# Output of a DFT surrogate for possibly hypothetical materials (not simulated directly)

ML-r²SCAN+rVV10 predicts that the (116) surface of In2AlAs3 (space group I-4m2) (from the bulk band edges) has an ionization potential of 5.20 eV. ML-r²SCAN gives Ca2FeAl8 (space group P4/mmm, no. 123) an estimated band gap of 0.00 eV. ML-r²SCAN predicts that TiZn5Ni16Rh2 (space group P4/mmm, no. 123) has a plasma frequency of 3.39 eV. ML-r²SCAN predicts that Ag3CuSe2 (space group Ibam, no. 72) has a mean lattice thermal conductivity with one isotope of each element at 300 K by the Boltzmann equation in r2SCAN of 0.46 W/(m K).